# Estimates from a network trained on simulations for known or invented materials

Compound	Space group	Method	Cohesive energy of the solid [eV atom⁻¹]
Cr4Ge3	P-1	ML-r2SCAN meta-GGA	3.65